Estimates from a network trained on simulations for real and hypothetical materials

TlNi2As2 in I4/mmm, tetragonal was studied in ML-r2SCAN meta-GGA, where its width of hyperbolic range equals 0.000 eV.
Within ML-HSE06 hybrid DFT, KLiTh4CuNiO16 in I-4 is found to have a predicted least direct gap of 2.12 eV.
CuCoSeS2 in Cmc21, orthorhombic was studied in ML-r2SCAN meta-GGA, where its resistivity times mean free path equals 29.0 ×10⁻¹⁶ Ω m².
TlCuIn2S4 in I-42m, tetragonal was studied in ML-r2SCAN meta-GGA, where its refractive index equals 2.82.
Within ML-r2SCAN meta-GGA, K3Be2InH21Os3 in P63mc, hexagonal (evaluated at temperature T = 300 K) is found to have a heat capacity weighted anharmonic linewidth percent of frequency of 6.71.
Within ML-r2SCAN+rVV10, Fm-3m Al(100) on P213 FeSi(100), fit 3 is found to have a shortest distance across of 2.34 Å.
Mn2Zr3S8 in C2/m, monoclinic was studied in ML-r2SCAN meta-GGA, where its largest spin moment within a sphere equals 4.26 μB.
Hf4MgGe in P4/mcc, tetragonal was studied in ML-r2SCAN meta-GGA, where its rms Fermi velocity equals 3.35 ×10⁵ m/s.